Q: What does ML-DFT (r2SCAN) give for CsPH2 [C2/c, monoclinic]?
A: The hole mass is 1.32 m_e.

Task: estimate the ML-r²SCAN+rVV10 result for amorphous Al0.48Si0.29Ti0.18La0.05O1.73 (remark: a learned potential made the glass).
Answer: density 3.19 g/cm³

Task: estimate the ML-r²SCAN with HSE06 band edges result for a chlorine-for-oxygen substitution in cesium metatantalate [C2/m, monoclinic] (remark: further charges may be stable).
Answer: transition level above valence band (+1/0) 4.24 eV

Q: What does ML-DFT (r2SCAN) give for a neutral missing yttrium atom in Y3Mn2RhSb3 [P-3m1, trigonal] (in the yttrium-rich limit)?
A: The formation energy is 2.66 eV.

Task: estimate the ML-r²SCAN+rVV10 result for BeSiSb2(110) [I-42d, tetragonal].
Answer: surface energy 0.97 J/m²

Q: What does ML-hybrid DFT (HSE06) give for amorphous Si46Al38Sr16 oxynitride with 8% N (remark: a learned potential made the glass)?
A: The estimated gap with tail states is 4.77 eV.

Task: estimate the ML-r²SCAN+rVV10 result for Cmcm CaAg(001) on Cmcm Sr2Ta2O7(010) (remark: this method failed a lab check).
Answer: work of separation 1.16 J/m²

Q: What does ML-r²SCAN+rVV10 give for amorphous Ti71Pd29 oxide (remark: a learned potential made the glass)?
A: The formation energy is -2.72 eV/atom.